Machine-learning estimates, not calculations

Formula & Method & Remark & Result \\
\hline
Fm-3m ZrN(100) on Pnnm CuSe2(001) & surrogate r²SCAN+rVV10 & - & work of interfacial separation 1.91 J/m^2 \\
Pd(111) on ZnGa2O4(001) (spinel structure) & surrogate r²SCAN+rVV10 & this method failed a lab check: a work of adhesion's change between two substrates & work of separation (WoS) 1.4 J/m^2 \\
film of R-3m Bi(01-12) on Fm-3m YH2(111) & surrogate r²SCAN+rVV10 & - & work of interfacial separation 1.38 J/m^2 \\
film of Fm-3m Co2MnSi(211) on P6_3mc ZnO(10-10) & surrogate r²SCAN+rVV10 & this method failed a lab check: work of separation & work of interfacial separation 1.72 J/m^2 \\
film of Cmcm YGe(111) on I-42d MgGeAs2(100) & surrogate r²SCAN+rVV10 & this method failed a lab check: work of separation & work of interfacial separation 1.57 J/m^2 \\
film of P6_3/mmc AuSn(10-11) on P6_3mc BeO(11-20) & surrogate r²SCAN+rVV10 & this method failed a lab check: work of separation & work of interfacial separation 0.48 J/m^2 \\
film of I4/m Ta4N5(001) on Fm-3m NaI(100) & surrogate r²SCAN+rVV10 & this method failed a lab check: work of separation & work of interfacial separation 0.57 J/m^2 \\
film of I4_1/amd ScPO4(110) on I4/mmm Rb2HgO2(001) & surrogate r²SCAN+rVV10 & - & work of interfacial separation 0.29 J/m^2 \\